Rough figures, taken from calculations and perturbed at random

Within approximate HSE06, the fluorine-carbon pair (F_{i}–C_{O}) in monoclinic HfO2 (P2_1/c, monoclinic) (remark: C_O–F_i(+5) can rearrange into a lower defect; C_O–F_i(+5) may not be converged; C_O–F_i(+4) can rearrange into a lower defect; C_O–F_i can rearrange into a lower defect) is found to have a transition level above valence band (+5/+4) of 0.81 eV.

The magnesium-arsenic pair (Mg_{Si}–As_{Si}) in 4H-SiC was studied in approximate HSE06, where its transition level above valence band (0/-1) equals 1.11 eV.